LaTlO3 (Pnma) by ML-DFT-r2SCAN -> hole polaron binding 148 meV
CoPd₂TlH (No. 47) by ML-DFT-r2SCAN -> interband ε2 (2 eV) 22.1